{"compound": "ZrRu(110)/La₂Si₂O₇(001)", "method": "ML-r²SCAN+rVV10 with HSE06 band edges", "remark": "this method failed a lab check", "barrier height ΦBn [eV]": 2.50}
{"compound": "Nb₃Si₂(111)/LaN(100)", "method": "ML-r²SCAN+rVV10 with HSE06 band edges", "remark": "this method failed a lab check", "barrier height ΦBn [eV]": -0.51}
{"compound": "TiAl₃(112)/Ba₂ZrO₄(001)", "method": "ML-r²SCAN+rVV10 with HSE06 band edges", "remark": "this method failed a lab check", "barrier height ΦBn [eV]": 0.46}
{"compound": "Pnma NiGe(101) on R-3 In6WO12(0001)", "method": "ML-r²SCAN+rVV10 with HSE06 band edges", "remark": "this method failed a lab check", "barrier height ΦBn [eV]": 0.28}
{"compound": "ScPt₃(100)/Ag₂GeS₃(100)", "method": "ML-r²SCAN+rVV10 with HSE06 band edges", "remark": "this method failed a lab check", "barrier height ΦBn [eV]": 0.52}
{"compound": "V₂AlC(0001)/Mg₂Si(111)", "method": "ML-r²SCAN+rVV10 with HSE06 band edges", "remark": "this method failed a lab check", "barrier height ΦBn [eV]": -0.15}
{"compound": "Im-3m Fe(110) on I-42d AgGaTe2(101)", "method": "ML-r²SCAN+rVV10 with HSE06 band edges", "remark": "this method failed a lab check", "barrier height ΦBn [eV]": 0.59}
{"compound": "P4/mmm BaNb4O6(001) on P4/nmm Ba2OTe(001)", "method": "ML-r²SCAN+rVV10 with HSE06 band edges", "remark": "this method failed a lab check", "barrier height ΦBn [eV]": 0.79}
{"compound": "hexagonal C(0001)/LuNiSb(110)", "method": "ML-r²SCAN+rVV10 with HSE06 band edges", "remark": "this method failed a lab check", "barrier height ΦBn [eV]": 0.36}
{"compound": "Pt(110)/KLaO₂(0001), lattice match 2", "method": "ML-r²SCAN+rVV10 with HSE06 band edges", "remark": "this method failed a lab check", "barrier height ΦBn [eV]": 4.40}
{"compound": "Ni₃Sn₄(001)/BaBr₂(100)", "method": "ML-r²SCAN+rVV10 with HSE06 band edges", "remark": "this method failed a lab check", "barrier height ΦBn [eV]": 2.09}
{"compound": "Co₂AlSi₂(0001)/BaHfN₂(001), lattice match 2", "method": "ML-r²SCAN+rVV10 with HSE06 band edges", "remark": "this method failed a lab check", "barrier height ΦBn [eV]": 1.69}